(110) NiAg₂Sn₂Pd surface (Pmmm); ML-RPBE; adsorption energy of CO by RPBE -1.01 eV